Surrogate-model predictions

| Compound | Method | Remark | Work of separation [J/m^2] |
|---|---|---|---|
| Fm-3m PbSe(100) on R-3c AlF3(01-12) | surrogate r2SCAN+rVV10 | - | 0.22 |
| Pd$_3$B(001) on an IrO$_2$(100) substrate | surrogate r2SCAN+rVV10 | - | 2.55 |
| CaP(10$\bar{1}$0) on a Ta$_2$O$_5$(100) substrate | surrogate r2SCAN+rVV10 | - | 1.43 |
| Fm-3m PbSe(110) on Imma Zn2SnO4(100) [spinel (110)] | surrogate r2SCAN+rVV10 | - | 1.19 |
| Ca$_2$Ge(011) on an YF$_3$(101) substrate | surrogate r2SCAN+rVV10 | - | 0.92 |
| Cu(100) on a Nb$_5$Te$_4$(100) substrate | surrogate r2SCAN+rVV10 | - | 0.93 |
| LaPd$_3$(111) on a LaPb$_3$(111) substrate | surrogate r2SCAN+rVV10 | - | 1.82 |
| AlB$_2$(0001) on a ScAlO$_3$(001) substrate | surrogate r2SCAN+rVV10 | this method failed a lab check: work of separation | 1.64 |
| Zr$_2$Si(001) on a LaOCl(001) substrate | surrogate r2SCAN+rVV10 | this method failed a lab check: work of separation | 0.96 |
| Imm2 Cu2GeTe3(101) on R-3m BaSiF6(11-20) | surrogate r2SCAN+rVV10 | this method failed a lab check: work of separation | 0.32 |
| NbB$_2$(10$\bar{1}$1) on a ScSi(111) substrate | surrogate r2SCAN+rVV10 | - | 2.79 |
| Ag$_2$F(01$\bar{1}$1) on an YH$_2$(111) substrate | surrogate r2SCAN+rVV10 | - | 2.51 |
| La(111)/B-type pentoxide-type Ta$_2$O$_5$(100) stack | surrogate r2SCAN+rVV10 | this method failed a lab check: a work of adhesion's change between two substrates | 1.7 |
| PdGa(100) on a SiC$_2$N$_4$(100) substrate | surrogate r2SCAN+rVV10 | this method failed a lab check: work of separation | 0.78 |
| Cd(0001) on Zr-ended CaZrO3(010) (orthorhombic perovskite structure) | surrogate r2SCAN+rVV10 | this method failed a lab check: a work of adhesion's change between two substrates | 0.68 |
| Pbcn W2C(101) on P6/mmm ScB2(10-11) | surrogate r2SCAN+rVV10 | - | 4.21 |
| Y$_2$C(0001) on a TmMg(100) substrate | surrogate r2SCAN+rVV10 | - | 1.99 |
| BaSnO$_3$(110) on a Pb$_2$OClF(010) substrate | surrogate r2SCAN+rVV10 | - | 0.96 |
| V$_2$AlC(0001) on a PbSe(110) substrate | surrogate r2SCAN+rVV10 | this method failed a lab check: work of separation | 2.5 |
| Mo$_2$GaC(0001) on a PdSb$_2$(111) substrate | surrogate r2SCAN+rVV10 | - | 3.24 |
| V(110)/FeSi-type RhSi(001) stack | surrogate r2SCAN+rVV10 | this method has passed no lab check, and failed one on pairs that react | 4.4 |
| OsAl$_2$(101) on a RuTe$_2$(111) substrate | surrogate r2SCAN+rVV10 | - | 2.45 |
| TiB(001) on an AlB$_2$(10$\bar{1}$2) substrate | surrogate r2SCAN+rVV10 | - | 5.41 |
| Fm-3m Pt(100) on P63/mmc RhTe(10-10) | surrogate r2SCAN+rVV10 | - | 2.41 |